* Nb(110)–ML MoSSe (Se side down) interface: ML-r2SCAN+rVV10 with HSE06 band edges (remark: this method failed a lab check) Ec − EF at the interface 0.88 eV